* ordered Na0.5K1.5SrCl4 [P-3m1]: ML-r2SCAN+rVV10 shifted to the HSE06 gap energy at which direct absorption first reaches 1 per micrometre 6.44 eV
* KAlVF6 [Imma]: ML-r2SCAN+U shifted to the HSE06 gap energy at which direct absorption first reaches 1 per micrometre 5.20 eV
* LiCa2Mn2Ge5O14(OH) [P-1]: ML-r2SCAN+U shifted to the HSE06 gap energy at which direct absorption first reaches 1 per micrometre 4.25 eV
* VAs2PSe5O5 [P-43m]: ML-r2SCAN+U shifted to the HSE06 gap energy at which direct absorption first reaches 1 per micrometre 2.35 eV